Estimated by a model fitted to DFT

| compound | functional | interfacial work of separation [J/m2] |
|---|---|---|
| PdTe(0001) [P6_3/mmc] on top of LuPd(110) [Pm-3m] | estimated r2SCAN+rVV10 | 2.66 |